{"formula": "SiO2/HfO2 (amorphous, oxide dipole layer with B/In = 75/25)", "xc": "ML-r²SCAN", "remark": "a learned potential made the glass; this method failed a lab check; the HfO2 is largely crystalline", "ΔVt [V]": -0.127}
{"formula": "IrTc6LuO20", "sg": "P4_2/mmc, #131", "xc": "ML-r²SCAN", "predicted bandgap energy [eV]": 0.00}
{"formula": "tetragonal BaWO4 (001) on a trigonal SrZn2As2 (10-11) substrate", "xc": "ML-r²SCAN+rVV10 with HSE06 band edges", "valence-band offset (film minus the substrate) [eV]": -4.73}
{"formula": "GdLi3P2", "sg": "P-3m1, #164", "xc": "ML-r²SCAN+rVV10", "remark": "without LO-TO splitting", "highest Γ-point phonon frequency [1/cm]": 443}
{"formula": "amorphous 51.7In2O3-17.8Ga2O3-30.5ZnO (mol%)", "xc": "ML-r²SCAN+rVV10", "remark": "a learned potential made the glass", "Young's modulus E [GPa]": 107}
{"formula": "In31MnO32", "sg": "I4mm, #107", "xc": "ML-HSEsol", "predicted bandgap energy [eV]": 1.40}
{"formula": "ordered MgTe0.2S0.8", "sg": "R3m, #160", "xc": "ML-r²SCAN", "electronic contribution to the dielectric constant from r2SCAN": 4.20}
{"formula": "Rh3Pt7Ru3In3Zn6Ba2", "sg": "F-43m, #216", "xc": "ML-HSE", "predicted bandgap energy [eV]": 0.00}
{"formula": "Li2C2O2N8·4H2O", "sg": "P-1, #2", "xc": "ML-r²SCAN+rVV10", "modulus of elasticity in shear [GPa]": 12.6}
{"formula": "amorphous Si94Sr6 oxynitride with 31% N", "xc": "ML-HSE", "remark": "a learned potential made the glass", "predicted bandgap energy with band tails included [eV]": 4.49}
{"formula": "(110)-oriented RuSi64 surface", "sg": "P-43m, #215", "xc": "ML-r²SCAN", "ionization potential [eV]": 5.06}
{"formula": "tetragonal Pt3Ge (112) grown on tetragonal ScVO4 (101)", "xc": "ML-r²SCAN+rVV10", "remark": "this method failed a lab check", "interface separation energy [J/m2]": 1.04}
{"formula": "AgPtZr", "sg": "I4mm, #107", "xc": "ML-r²SCAN", "formation energy per atom [eV/atom]": -0.71}
{"formula": "orthorhombic Ag2O3 (010) on a cubic SiC2N4 (110) substrate", "xc": "ML-r²SCAN+rVV10 with HSE06 band edges", "valence-band offset (film minus the substrate) [eV]": -0.07}
{"formula": "In2UNa3I10", "sg": "P-31m, #162", "xc": "ML-r²SCAN+rVV10", "predicted bandgap energy [eV]": 0.56}
{"formula": "Hf3CO4", "sg": "Pnma, #62", "xc": "ML-HSE", "ion-clamped dielectric constant": 7.60}